formula & symmetry & system & functional & remark & result \\
\hline
CrB contact to SiGe(110) & - & - & ML-r2SCAN with HSE06 band edges & this method failed a lab check & electron barrier 0.6 eV \\
Hf$_4$Co$_3$Ni & R-3m, No. 166 & (0001) surface plane & ML-r²SCAN & - & surface energy 2.2 J/m² \\